Estimated by a model fitted to DFT

{"formula": "CaF2-type NiSi₂(110)/cubic MgPd(110)", "xc": "estimated r2SCAN+rVV10", "work of separation [J/m²]": 2.58}
{"formula": "cubic MgAu(110)/hexagonal PtSn(10-10)", "xc": "estimated r2SCAN+rVV10", "work of separation [J/m²]": 1.58}
{"formula": "monoclinic LuTaO₄(010)/monoclinic PbTi₃O₇(001)", "xc": "estimated r2SCAN+rVV10", "work of separation [J/m²]": 1}
{"formula": "bct In(101)/rhombohedral In₆WO₁₂(0001)", "xc": "estimated r2SCAN+rVV10", "remark": "this method failed a lab check: work of separation", "work of separation [J/m²]": 0.78}